Output of a DFT surrogate for known or invented materials.

## Mn₃AlSi₂ (Fm-3m, cubic)
ML-DFT (r2SCAN) results
reflectivity for light of wavelength 450 nm: 47.9 %

## Zr₂CuZn (Amm2, orthorhombic)
ML-DFT (r2SCAN) results
reflectivity for light of wavelength 450 nm: 43.9 %

## Sc2Co2Bi (C2/c)
ML-DFT (r2SCAN) results
reflectivity for light of wavelength 450 nm: 51.1 %

## Al₅In₄Ga (P4/mmm, tetragonal)
ML-DFT (r2SCAN) results
reflectivity for light of wavelength 450 nm: 91.0 %

## La4Rh2CuZn (P-6m2)
ML-r²SCAN+rVV10 results
reflectivity for light of wavelength 450 nm: 52.0 %

## Ni₂Rh₃Pt₃ (Pmmm, orthorhombic)
ML-DFT (r2SCAN) results
reflectivity for light of wavelength 450 nm: 71.7 %

## SrSc₄Zn₅SnRu₃ (P4/mmm, tetragonal)
ML-DFT (r2SCAN) results
reflectivity for light of wavelength 450 nm: 50.1 %

## Ba₃Sn₂Ge₄ (C2/m, monoclinic)
ML-DFT (r2SCAN) results
reflectivity for light of wavelength 450 nm: 49.1 %

## Ca₄Ir₂Sn₃Ge₂ (C2/m, monoclinic)
ML-DFT (r2SCAN) results
reflectivity for light of wavelength 450 nm: 44.8 %

## Mg₃In₂Ga₃ (Cmcm, orthorhombic)
ML-DFT (r2SCAN) results
reflectivity for light of wavelength 450 nm: 80.1 %

## Ba₆Zn₅Ga (Cmmm, orthorhombic)
ML-DFT (r2SCAN) results
reflectivity for light of wavelength 450 nm: 61.8 %

## SrYMgIn (P4mm, tetragonal)
ML-DFT (r2SCAN) results
reflectivity for light of wavelength 450 nm: 55.1 %

## ScCo₂As₃ (P6/mmm, hexagonal)
ML-DFT (r2SCAN) results
reflectivity for light of wavelength 450 nm: 45.6 %

## Sc₃NiTi₂ (P4/mmm, tetragonal)
ML-DFT (r2SCAN) results
reflectivity for light of wavelength 450 nm: 45.7 %

## Pd₁₂Co₃Sn (P4/mmm, tetragonal)
ML-DFT (r2SCAN) results
reflectivity for light of wavelength 450 nm: 61.6 %

## K₃Ag (Fm-3m, cubic)
ML-DFT (r2SCAN) results
reflectivity for light of wavelength 450 nm: 53.3 %